At the ML-DFT-r2SCAN level, NaHfMg$_2$Fe$_4$Sb$_{13}$ (space group Cmmm, No. 65) shows a shear modulus G of 30 GPa.

At the ML-HSE06 + spin-orbit coupling level, a HgMgS (Hg fraction 0.25)/AlGaAs (Al fraction 0.25) heterostructure on a (001) GaAs substrate (remark: this method failed a lab check) shows a CBM of Al$_{0.25}$Ga$_{0.75}$As relative to Hg$_{0.25}$Mg$_{0.75}$S of 0.5 eV.

According to ML-r2SCAN+rVV10, TlCuPuS3 (space group Cmcm) (temperature: 300) has an isotopically pure average lattice thermal conductivity at room temperature (r2SCAN, BTE) of 1.4 W/m-K.

According to ML-DFT-r2SCAN, ZnScO$_2$ (space group Pc, No. 7) has an orientation-averaged linear expansion coefficient α(300 K) of 7 ppm/°C.

At the ML-DFT-r2SCAN level, a dilute Au solute in body-centered cubic Ni shows a heat of solution with respect to the pure elemental solute of 0.9 eV.

At the ML-DFT-r2SCAN level, crystalline NiN/amorphous ZrO$_2$ (remark: a learned potential made the glass) shows an unrelaxed W$_{ad}$ of 1.7 J/m2.

According to ML-DFT-r2SCAN, As and Ba on each other's sites in Ba$_2$MgAs$_2$ (space group Ibam, No. 72) (charge: 0) has an energy cost of swapping two nearby atoms of 5.3 eV.

According to ML-r2SCAN+U, the (001) surface of double perovskite Sr$_2$NiUO$_6$ (from the bulk band edges) has an ionisation energy of 3.9 eV.

According to ML-DFT-r2SCAN, Rh4Ni2Zn11 (space group R-3m) has a K$_0$ of 153 GPa.

At the ML-r2SCAN+rVV10 level, SbTeCl$_9$ (space group C2/m, No. 12) shows a hole effective mass m$_p$* of 4 m₀.

According to an ML model of the study of adsorption in HSE06+D4 (starting from r2SCAN+rVV10's structures), a Bi4Ce3Mn(10-10) slab (space group P-3m1) has an E$_{ads}$ of CO (HSE06+D4) of -1.3 eV.

According to ML-DFT-HSE06, Cu$_2$AlBO$_4$ (space group I-4, No. 82) has a clamped-ion dielectric permittivity ε(∞) of 3.7.